Estimated by a model fitted to DFT

Q: What does surrogate r2SCAN give for Ta_int in charge state 0 in tetragonal ZrO2?
A: The hopping barrier for long-range diffusion is 1.77 eV.

Q: What does estimated HSE06 give for a Ge_Zn substitution beside germanium substituting for gallium in crystalline InGaZnO4, with Ga and Zn ordered in rows?
A: The binding energy, neutral complex from neutral partners is -0.65 eV.